Estimates for ideal, clean interfaces

When the monoclinic ScTaO4(110)/cubic SrO(100) interface is calculated with estimated r²SCAN+rVV10, the work of interfacial separation is 0.97 J/m^2. We ran estimated r²SCAN+rVV10 on the tetragonal IrO2(110)/cubic Rb2SnCl6(100) interface (remark: this method failed a lab check: work of separation) and found that its work of interfacial separation is 0.61 J/m^2. We ran estimated r²SCAN+rVV10 on Pnma Ni2Ge(001) on P63/mmc TlInS2(0001) (remark: this method failed a lab check: work of separation) and found that its work of interfacial separation is 1.2 J/m^2. When the interface between Rh(001) and Li2CO3(001) (zabuyelite structure) is calculated with estimated r²SCAN+rVV10 (remark: this method failed a lab check: a work of adhesion's change between two substrates), the work of separation (WoS) is 0.69 J/m^2. When P4132 Ta3Al2C(100) on Pm-3m LiTl(110) is calculated with estimated r²SCAN+rVV10, the work of interfacial separation is 2.19 J/m^2. We ran estimated r²SCAN+rVV10 on the interface between La(111) and W2B(101) (CuAl2 structure) (remark: this method has passed no lab check, and failed one on pairs that react) and found that its work of separation (WoS) is 3.39 J/m^2. When the orthorhombic Cu3Al(021)/hexagonal V2AlC(0001) interface is calculated with estimated r²SCAN+rVV10, the work of interfacial separation is 4.25 J/m^2. We ran estimated r²SCAN+rVV10 on the cubic YbPd(110)/cubic GaSb(100) interface (remark: this method failed a lab check: work of separation) and found that its work of interfacial separation is 1.77 J/m^2. When the hexagonal ScB2(11-20)/orthorhombic SiS2(010) interface is calculated with estimated r²SCAN+rVV10 (remark: this method failed a lab check: work of separation), the work of interfacial separation is 1.07 J/m^2. We ran estimated r²SCAN+rVV10 on F-43m NiMnSb(111) on R-3m Bi2Se3(0001) (remark: this method failed a lab check: work of separation) and found that its work of interfacial separation is 1.64 J/m^2. When P4/mmm Sr2Nb5O9(001) on Pm-3m MgAu(110) is calculated with estimated r²SCAN+rVV10, the work of interfacial separation is 1.15 J/m^2. When Pca21 HfO2(110) on Fm-3m SrF2(110) is calculated with estimated r²SCAN+rVV10, the work of interfacial separation is 1.39 J/m^2.